Approximate values: calculated results with some random noise added.

Checked the approximate r2SCAN E_bind (H_i^{-1} + O_i^{0} ⇌ (H_i-O_i)^{-1}, energy cost of separating the pair) for a pair made of interstitial oxygen and interstitial hydrogen in zinc-blende Si0.5Ge0.5 (ordered alloy) and got 0.5 eV.
[approximate HSE06 (Ansatz, on a learned potential's structure, coarse mesh)] The segregation energy normalized by the number of defects for a Σ3(111) grain boundary in Mo with S in hole 1 and S in hole 3 is -2.6 eV.
In the case of monolayer Bi2Se3 stacked on monolayer HfNBr (remark: this method failed a lab check: barrier for holes), the valence band offset ΔEv (positive if lower in the top layer) from approximate r2SCAN+rVV10 with HSE06 band edges is -0.68 eV.
The approximate PBE0 value of the E_bind (C_B^{+1} + V_B^{-1} ⇌ (C_B-V_B)^{0}, energy cost of separating the pair) for a pair made of a boron-site vacancy and boron-site carbon in boron nitride (F-43m, #216) is about 1.7 eV.
The conduction band offset ΔEc (positive if lower in In0.5Ga0.5P) obtained with approximate HSE06 for the interface of In0.5Al0.5P on In0.5Ga0.5P(001) is about 0.27 eV.
For a pair made of silicon-site germanium and silicon-site boron in alpha-quartz silicon dioxide, approximate HSE06 gives the E_bind (neutral pair from neutral constituents, energy cost of separating the pair) as 0.17 eV.
